Surrogate-model predictions for materials that may not exist.

Q: What does an ML model of a dielectric-dependent hybrid + SOC give for the β-(Al0.75In0.25)2O3/β-(Al0.75Ga0.25)2O3 heterojunction, coherently strained to (−201)-oriented β-Al0.5Ga1.5O3 (remark: this method failed a lab check)?
A: The ΔE_c (β-Al1.5Ga0.5O3 relative to β-Al1.5In0.5O3) is 0.28 eV.

Task: estimate the ML model of a dielectric-dependent hybrid + SOC result for the β-(Al0.625Ga0.375)2O3/β-(Al0.25Ga0.75)2O3 heterojunction, coherently strained to (010)-oriented β-In0.25Ga1.75O3 (remark: this method failed a lab check).
Answer: ΔE_c (β-Al0.5Ga1.5O3 relative to β-Al1.25Ga0.75O3) -0.78 eV